Q: What does ML-DFT (r2SCAN) give for MgAlGaFe<sub>5</sub>Ag<sub>4</sub> (C2, No. 5)?
A: The shear modulus is 39.3 GPa.